Output of a DFT surrogate for known or invented materials.

formula & space group & system & functional & remark & result \\
\hline
Mg$_{5}$NbAlSn$_{5}$Au$_{8}$ & P-1, no. 2 & - & ML-DFT (r2SCAN) & without LO-TO splitting & ω$_{max}$(Γ) 255 cm^-1 \\
Ta$_{4}$Ag$_{12}$Se$_{8}$S$_{7}$O & P-1, no. 2 & - & ML-HSE06 with spin-orbit coupling where it matters, averaged at 300 K, over all directions & - & average hole effective mass (HSE06) 1.19 m_e \\
AuGeSe$_{3}$ & Pbcn, no. 60 & - & ML-hybrid DFT (HSE06) & - & predicted electronic band gap 1.05 eV \\
BaSn$_{4}$O$_{9}$ (012) & Pmmn, no. 59 & from the bulk band edges & ML-hybrid DFT (HSE06) & - & ionization potential 8.04 eV \\
Ge$_{0.65}$Se$_{0.35}$ glass & - & - & ML-r2SCAN+D3 & a learned potential made the glass & formation energy -0.05 eV/atom \\
TaTi$_{2}$Te$_{3}$ (2L) & - & - & ML-r2SCAN+rVV10 & this method failed a lab check & work of separation 0.390 J/m² \\
monolayer PbI2 on Pt(110) & - & - & ML-r2SCAN+rVV10 & - & unrelaxed interfacial cleavage energy 1.36 J/m² \\
Ba$_{3}$Sr$_{3}$Tl$_{4}$Ge$_{6}$ (001) & P4/n, no. 85 & - & ML-DFT (r2SCAN) & - & work function Φ 2.85 eV \\